Rough figures, taken from calculations and perturbed at random

crystal & symmetry & system & method & result \\
\hline
θ-Al$_{2}$O$_{3}$ & #12 & copper hopping between interstitial positions, q = +1 & approximate r2SCAN & migration barrier (along [0 1 0]) 0.15 eV \\
ZnSe & F-43m & Hf migration by the interstitial mechanism, zinc-blende, charge +2 & approximate HSE06 & migration barrier (in all three dimensions) 1.13 eV \\
zinc-blende BN & #216 & chlorine hopping between interstitial positions, q = +1 & approximate HSE06 & migration barrier (in all three dimensions) 3.13 eV \\
4H-SiC & #186 & gold hopping between interstitial positions, q = +1 & approximate HSE06 & migration barrier (within the (0 0 1) plane) 0.59 eV \\